Surrogate-model predictions

Crystal	Symmetry	Case	Theory	Remark	(-6/-5) CTL below the CBM [eV]
polar orthorhombic HfO2	Pca21	tungsten–niobium defect pair (W_Hf–Nb_Hf)	ML-estimated HSE06	shallow levels aren't counted	0.07